C16H12Pu4O22Rb2U in P-1 was studied in ML-hybrid DFT (HSE06), where its predicted energy gap equals 3.1 eV.

Within ML-DFT (r2SCAN), the Mg2SnSiN4(010) surface in Pmn2_1 is found to have an ionization potential of 4.5 eV.

Within ML-DFT (r2SCAN), the UTiMoIr6Pt4(100) surface in Imm2 is found to have an E_vac − E_F of 4.9 eV.

single-layer PtTe2 supported on CoSi2(110) was studied in ML-r2SCAN+rVV10, where its work per unit area to rigidly separate the interface equals 1.2 J m⁻².

Ba2CrMn3P4 in P4_2/mcm was studied in ML-r2SCAN, quasi-harmonic to first order, where its r²SCAN orientation-averaged coefficient of linear thermal expansion at room temperature equals 14 ×10⁻⁶ K⁻¹.

the Sc3Ge2Ga4N3(10-18) surface in P6_3mc was studied in ML-DFT (r2SCAN), where its E_surf equals 1.0 J m⁻².

Within ML-r2SCAN+rVV10, Ni(001) on top of VB(111) (remark: this method failed a lab check) is found to have a separation work of 5.1 J m⁻².

Within an ML model of a learned potential, glassy Al14Ge6Te80 is found to have a mass per unit volume of 5.3 g/cm3.

LuAuBe2Te4 in P2_1 was studied in ML-HSE06 with spin-orbit coupling where it matters, over all directions, where its CBM effective mass equals 0.6 mₑ.

B6Sb in R-3m was studied in ML-r2SCAN, quasi-harmonic to first order, where its r²SCAN orientation-averaged coefficient of linear thermal expansion at room temperature equals 4 ×10⁻⁶ K⁻¹.

A cobalt-for-scandium substitution (Co_Sc) in SrSc2Ge2O8 in P2_1/c was studied in ML-hybrid DFT (HSE06) (remark: further charges may be stable), where its ε(1+/0) − E_v equals 0.8 eV.

amorphous Si52Zn20Zr17Al11 oxide was studied in ML-r2SCAN with HSE06's shift (remark: a learned potential made the glass; this method failed a lab check), where its predicted Tauc bandgap E_g equals 5.7 eV.

Within ML-r2SCAN with HSE06 band edges, the Zr2Rh/Si(111) contact, with C segregation (remark: this method failed a lab check) is found to have a φ_Bn of 0.4 eV.

A fluorine-for-selenium substitution (F_Se) in Mg3OSe2 in Cc was studied in ML-r2SCAN+rVV10 with HSE06 band edges (remark: further charges may be stable), where its ε(1+/0) − E_v equals 3.1 eV.

Cs3Rb3Eu6Al2Sb8 in P4mm was studied in ML-DFT (r2SCAN), where its direction-averaged phonon thermal conductivity of the isotopically pure crystal at room temperature from the Boltzmann transport equation with r2SCAN equals 0.6 W/(m·K).

An arsenic-for-selenium substitution (As_Se) in In2Se5 in C2/m was studied in an ML model of the study of a defect (r2SCAN+rVV10, against HSE06's band edges) (remark: further charges may be stable), where its ΔH_f of the defect at E_F = E_VBM + E_g/2 in its most favorable growth limit equals 0.7 eV.